crystal, symmetry, case, theory, remark, result
AlGaN2(0001) with a VP overlayer, -, -, ML-r²SCAN, -, interface energy per unit area 1.3 J m⁻²
Li2Ti5Mo3O20, "Pnc2, no. 30", -, ML-r²SCAN, -, hole effective mass mp* 4 m_0
Sr3AlP3, "Pnma, no. 62", at 300 K, ML-r²SCAN, -, kL (no isotope scattering) 2.5 W m-1 K-1
Ge(100) with a TaC overlayer, -, -, ML-r²SCAN, -, interface energy per unit area 1.5 J m⁻²
BaSrHfTiO6, "I-4, no. 82", "Ti–Hf antisite pair, charge: 0", ML-r²SCAN, -, formation energy of a close antisite pair 0.1 eV
MgSe/InAs on ZnTe(110), -, -, ML-HSE06 + SOC, this method failed a lab check, band offset VBM(MgSe) − VBM(InAs) -1.8 eV
Sr2CuO2Br, "R-3m, no. 166", -, ML-r²SCAN, -, formation enthalpy -2.3 eV/atom
Cr2Ta2O11, "P2_1/m, no. 11", Bi_Cr defect, ML-r²SCAN with HSE06 band edges, further charges may be stable, (+1/0) defect level above the top of the valence band 1.3 eV
junction between LaYO3 and BaHf0.25Zr0.75O3 (substrate: PrScO3(001)), -, -, an ML model of a dielectric-dependent hybrid + SOC, this method failed a lab check, band offset CBM(BaZr0.75Hf0.25O3) − CBM(LaYO3) -2.0 eV
Ir4InSn6, "I-42m, no. 121", -, ML-r²SCAN, -, estimated electronic band gap 0.0 eV
Cs5Bi5S4O6, "C2/c, no. 15", -, ML-r²SCAN, -, static k value 15
LaIn7Ge8O28, P1, -, an ML model of an optimally tuned hybrid with spin-orbit coupling, -, estimated electronic band gap 4.7 eV